Machine-learning estimates for materials that may not exist (not calculations)

Task: estimate the ML-r²SCAN result for CaO3Sn2 (#62) (at 300 kelvin).
Answer: lattice thermal conductivity κ_pure of isotopically pure material 5.4 W m⁻¹ K⁻¹

Q: What does ML-r²SCAN give for the (001) CaN2NiSr surface (#129)?
A: The ionization potential is 2.09 eV.